Approximate values from a learned model for real and hypothetical materials (not simulated directly):

When YScRuAg (space group F-43m) is calculated with ML-r2SCAN meta-GGA, the volume-normalised absorption cross-section of a small spherical particle in water over 400–700 nm is 19.7 μm²/μm³.